Estimated by a model fitted to DFT

Task: estimate the ML-predicted HSE06 result for Ba on Zr's site next to Si on O's site in monoclinic ZrO2 [P21/c] (remark: shallow levels aren't counted).
Answer: transition level for -3/-4 relative to the VBM 4.14 eV

Q: What does ML-estimated HSE06 give for the In_Ti substitutional defect immediately neighbouring Ba on the Ti sublattice in anatase (TiO2) (remark: shallow levels aren't counted)?
A: The transition level above valence band (-1/-3) is 1.75 eV.

Task: estimate the ML-estimated HSE06 result for a nearest-neighbor pair of In substituting for Al and a Ge_Al substitution in α-Al2O3 [R-3c].
Answer: binding energy (positive if they attract) (Ge_Al(-1) + In_Al(-2) → Ge_Al–In_Al(-3)) 0.3 eV

Task: estimate the ML-estimated HSE06 result for Cl on C's site next to Sn on Si's site in 4H-SiC [P63mc].
Answer: energy lowering upon pairing, Cl_C(-1) + Sn_Si(0) → Cl_C–Sn_Si(-1) 0.38 eV

Q: What does estimated HSE06 give for the Sc_Hf-Co_i pair in HfO2 [Pca21]?
A: The binding energy (positive if they attract) (between neutral defects) is 4.11 eV.

Task: estimate the surrogate HSE06 result for a nearest-neighbor pair of a La_Cu substitution and substitutional F on the O sublattice in cuprite Cu2O.
Answer: binding energy of the neutral pair 1.93 eV

Q: What does surrogate HSE06 give for Pd on the Si sublattice as a nearest neighbour of interstitial Si in diamond cubic Si [Fd-3m] (remark: shallow levels aren't counted)?
A: The location of ε(0/-1) above the valence band edge is 0.96 eV.

Task: estimate the ML-HSE06 result for the +2 state of Si interstitial in rutile SnO2.
Answer: migration barrier 1.09 eV

Task: estimate the surrogate HSE06 result for S on the Si sublattice next to one N atom in an interstitial position in zinc-blende SiGe (an ordered alloy).
Answer: binding energy of the complex formed via S_Si(+1) + N_i(0) → S_Si–N_i(+1) 1.36 eV

Task: estimate the ML-HSE06 result for Ag on Ga's site next to Be on Ga's site in zinc-blende GaAs (remark: shallow levels aren't counted).
Answer: transition level above valence band (-1/-2) 0.43 eV

Task: estimate the estimated HSE06 result for Li on Zn's site next to interstitial Na in zinc-blende ZnSe.
Answer: binding energy in the neutral charge state 3 eV

Q: What does ML-HSE06 give for an As atom occupying a Ge site next to an extra, interstitial K atom in diamond-cubic Ge [Fd-3m]?
A: The binding energy evaluated at the valence band's top is -0.27 eV.